Approximate values from a learned model for real and hypothetical materials (not calculations).

Calculations on amorphous 54In2O3-46Al2O3 (mol%) with ML-r2SCAN with HSE06's shift (remark: a learned potential made the glass; this method failed a lab check) yield an estimated Tauc gap of 2.96 eV.

Calculations on amorphous Nb0.43Si0.41Sc0.16O1.398N0.491 with ML-r2SCAN with HSE06's shift (remark: a learned potential made the glass; this method failed a lab check) yield an estimated Tauc gap of 3.56 eV.

With ML-r2SCAN with HSE06's shift, we obtain for amorphous 36.1TiO2-33.9HfO2-20.8ZrO2-9.3Nb2O5 (mol%) (remark: a learned potential made the glass; this method failed a lab check) an estimated Tauc gap of 4.23 eV.

With ML-r2SCAN with HSE06's shift, we obtain for amorphous 69Y2O3-17.7HfO2-8Ta2O5-5.3ZrO2 (mol%) (remark: a learned potential made the glass; this method failed a lab check) an estimated Tauc gap of 5.18 eV.